Surrogate-model predictions

Calculations on migration of interstitial Mn in SnO (P4/nmm) (tetragonal, charge +2) with estimated r2SCAN yield a migration barrier of 0.62 eV.

Calculations on the B_Si-Ga_O pair in α-quartz SiO2 (P3221) with ML-predicted HSE06 yield an energy released by the reaction B_Si(-1) + Ga_O(+1) → B_Si–Ga_O(0) of 3.07 eV.

With surrogate HSE06, we obtain for a single Zn atom replacing Si next to the C-on-N substitution in sinoite (Si2N2O) (remark: shallow levels aren't counted) an energy of the -1/-2 transition above the valence band top of 2.8 eV.

Calculations on a Fe_i interstitial beside a F interstitial in diamond cubic Si (Fd-3m) with surrogate HSE06 yield an energy released by the reaction F_i(+1) + Fe_i(0) → F_i–Fe_i(+1) of 0.45 eV.

Calculations on the Cu_Zr-Mg_Si complex in ZrSiO4 (I41/amd) with ML-estimated HSE06 yield a complex binding energy, Cu_Zr(-3) + Mg_Si(-2) → Cu_Zr–Mg_Si(-5) of -1.66 eV.

With ML-HSE06, we obtain for the first-neighbour pair formed by the Cr interstitial and Cl at a site normally held by O in rutile GeO2 a binding energy with the Fermi level at the valence band's top of -1.21 eV.

Calculations on the Ag_In-Li_In pair in InGaZnO4 (P2/m) (an ordered alloy) with ML-predicted HSE06 (remark: shallow levels aren't counted) yield a ε(0/-1) referenced to the valence band edge of 0.95 eV.

Calculations on the Mg_Sn-Sc_Sn pair in rutile SnO2 with ML-estimated HSE06 yield an energy released by the reaction Mg_Sn(-2) + Sc_Sn(-1) → Mg_Sn–Sc_Sn(-3) of -0.77 eV.

With surrogate HSE06, we obtain for the Ca_Zr substitutional defect adjacent to a vacancy on the Zr sublattice in monoclinic ZrO2 (P21/c) a reaction energy gain for Ca_Zr(-2) + v_Zr(-2) → Ca_Zr–v_Zr(-4) of 0.29 eV.

Calculations on the 1NN complex of a single Si atom replacing Te with F at an interstitial site in zinc-blende CdTe with ML-estimated HSE06 yield a binding energy when E_F lies at mid-gap of 0.44 eV.

Calculations on a nearest-neighbor pair of a beryllium atom at an interstitial site and sulfur in place of one oxygen atom in monoclinic HfO2 with surrogate HSE06 yield a binding energy (positive if they attract) (between neutral defects) of 0.45 eV.

Calculations on the Te_As-Co_i complex in zinc-blende AlAs with ML-HSE06 yield a binding energy in the neutral charge state of 0.15 eV.